# Surrogate-model predictions for known or invented materials

Compound & Functional & Interfacial separation [Å] \\
\hline
Y(0001) on K-ended KMgF3(001) (cubic perovskite structure) & ML-r²SCAN+rVV10 & 2.75 \\